## Ti11Nb3Ir3PtRh4 (P4/mmm)
ML-DFT-r2SCAN results
phonon free energy Fph(50 K): 32.9 meV per atom

## LaY2In2 (Cmcm, no. 63)
ML-DFT-r2SCAN results
Poisson's ratio σ: 0.295

## NiAg3Zn12 (P4/mmm)
ML-DFT-r2SCAN results
CIELAB lightness L*: 88.6

## SrCr2O7 (P21)
ML-DFT-r2SCAN results
theoretical density: 3.02 g cm⁻³

## Fe2Cu (I4/mmm)
ML-DFT-r2SCAN results
imaginary part of the interband dielectric function at 0.5 eV: 34.0

## Ca2Mg(AlO3)2 (C2/m), at 300 K
ML-DFT-r2SCAN results
off-diagonal contribution to lattice thermal conductivity in percent: 10.6

## Ba2SbCl (R-3m, no. 166)
ML-DFT-r2SCAN results
theoretical density: 4.42 g cm⁻³

## La6SnNd2Ga3 (C2/m, no. 12)
ML-DFT-r2SCAN results
imaginary part of the interband dielectric function at 0.5 eV: 63